Estimates for ideal, clean interfaces

ThGe (100) on top of BaS3 (001); surrogate r2SCAN+rVV10 (remark: this method failed a lab check: work of separation); work of separation (WoS) 1.8 J/m^2
Im-3m Ta(110) on Fd-3m ZnAl2O4(110); surrogate r2SCAN+rVV10 (remark: this method failed a lab check: work of separation); work of separation (WoS) 2.3 J/m^2
AgScO2 (0001) on top of BaTiSi3O9 (0001); surrogate r2SCAN+rVV10; work of separation (WoS) 1.4 J/m^2
Ir (001)/V-terminated V3Si (001); surrogate r2SCAN+rVV10 (remark: this method has passed no lab check, and failed one on pairs that react); interfacial cleavage energy 5.9 J/m^2
V (100) on top of Ir (100); surrogate r2SCAN+rVV10; work of separation (WoS) 6.2 J/m^2
HfSiS (001) on top of ferroelectric orthorhombic HfO2 (110); surrogate r2SCAN+rVV10 (remark: this method failed a lab check: work of separation); work of separation (WoS) 0.5 J/m^2
I41md NbP(101) on Pm-3m ThRh3(111); surrogate r2SCAN+rVV10; work of separation (WoS) 3.7 J/m^2
Ag (111) on top of BaS (100); surrogate r2SCAN+rVV10 (remark: this method failed a lab check: work of separation); work of separation (WoS) 0.7 J/m^2